Surrogate-model predictions

Compound & Symmetry & System & Functional & Remark & Result \\
\hline
rutile tin(IV) oxide & - & vacancy-mediated As diffusion on the Sn sublattice, 3- charge state & ML-predicted r2SCAN & - & migration barrier 2.71 eV \\
alpha-gallium mononitride & - & Si on the Ga site next to La on the Ga site (Si_Ga–La_Ga) & estimated HSE06 & - & binding energy for La_Ga (q = 0) + Si_Ga (q = +1) -> (La_Ga–Si_Ga) (q = +1) (positive = bound) 0.21 eV \\
beta-gallium sesquioxide & - & N on the O site next to Cd on the Ga site (N_O–Cd_Ga) & estimated HSE06 & - & binding energy for Cd_Ga (q = +1) + N_O (q = +4) -> (Cd_Ga–N_O) (q = +5) (positive = bound) 0.95 eV \\
β-carborundum & - & K on the Si site next to As on the C site (K_Si–As_C) & surrogate HSE06 & shallow levels aren't counted & ε(+1/0) − Ev 0.53 eV \\
wurtzite zinc monoxide & P63mc, #186 & Fe in an interstitial position next to Ag on the Zn site (Fe_i–Ag_Zn) & ML-predicted HSE06 & - & binding energy for Ag_Zn (q = -1) + Fe_i (q = +2) -> (Ag_Zn–Fe_i) (q = +1) (positive = bound) 1.69 eV \\
diamond cubic elemental silicon & Fd-3m, #227 & substitutional Sc atom next to a substitutional Ga atom (Sc_Si–Ga_Si) & surrogate HSE06 & - & binding energy for Ga_Si (q = -1) + Sc_Si (q = +1) + h⁺ -> (Ga_Si–Sc_Si) (q = +1) (positive = bound) 1.3 eV \\
zinc-blende gallium monophosphide & - & Se on the P site next to Be on the Ga site (Se_P–Be_Ga) & ML-estimated HSE06 & - & binding energy for Be_Ga (q = -1) + Se_P (q = +1) -> (Be_Ga–Se_P) (q = 0) (positive = bound) 0.61 eV \\
zinc-blende ZnTe & - & interstitial C diffusion, 2- charge state & estimated HSE06 & - & migration barrier 0.99 eV \\
α-quartz SiO2 & P3221 & Na on Si's site next to interstitial O & ML-HSE06 & - & binding energy for n-type limit, EF = Ec (positive = bound) -4.64 eV \\
h-BN & P63/mmc & B on N's site next to Ge on B's site & ML-predicted HSE06 & - & binding energy for EF = Ev + Eg/2 (positive = bound) 2.12 eV \\
cubic yttrium sesquioxide & - & Na on the Y site next to Ga on the Y site (Na_Y–Ga_Y) & ML-estimated HSE06 & - & binding energy for neutral defects (positive = bound) 0.99 eV \\
ZB gallium monoarsenide & - & C in an interstitial position next to Mg on the Ga site (C_i–Mg_Ga) & surrogate HSE06 & - & binding energy for Mg_Ga (q = -1) + C_i (q = +2) -> (Mg_Ga–C_i) (q = +1) (positive = bound) 1.1 eV \\